Surrogate-model predictions for possibly hypothetical materials (not first-principles results):

1. YBiV2O8 (No. 119): ML-r2SCAN energy difference between the first and second conduction bands 0.40 eV
2. Li6Mg2O5(O2) (No. 2): ML-r2SCAN energy difference between the first and second conduction bands 0.68 eV
3. cadmium zirconate (CdZrO3) (No. 221): ML-r2SCAN energy difference between the first and second conduction bands 1.86 eV
4. CaSn2P2 (No. 173): ML-r²SCAN+rVV10 energy difference between the first and second conduction bands 0.09 eV
5. Cs24Bi7SbBr48 (No. 2): ML-r²SCAN+rVV10 energy difference between the first and second conduction bands 0.03 eV
6. ReO3Br (P21/c): ML-r²SCAN+rVV10 energy difference between the first and second conduction bands 0.00 eV
7. Si5P3H (No. 160): ML-r2SCAN energy difference between the first and second conduction bands 0.13 eV
8. Ba3CeSn2S9 (P-3m1): ML-r2SCAN energy difference between the first and second conduction bands 0.13 eV
9. AgBiMo4O14 (No. 79): ML-r2SCAN energy difference between the first and second conduction bands 0.05 eV
10. RbNaHfS3 (No. 11): ML-r2SCAN energy difference between the first and second conduction bands 0.24 eV
11. BaLaS2F (P4/nmm): ML-r²SCAN+rVV10 energy difference between the first and second conduction bands 0.64 eV
12. C10H6Te2Se2 (No. 14): ML-r²SCAN+rVV10 energy difference between the first and second conduction bands 0.00 eV
13. LuSc3O6 (No. 11): ML-r2SCAN energy difference between the first and second conduction bands 0.67 eV
14. Na6CaBr8 (Fm-3m): ML-r²SCAN+rVV10 energy difference between the first and second conduction bands 1.02 eV
15. Ge2H6N8O3Pb (No. 119): ML-r²SCAN+rVV10 energy difference between the first and second conduction bands 0.34 eV
16. ZnSi2O5 (C2/c): ML-r2SCAN energy difference between the first and second conduction bands 1.74 eV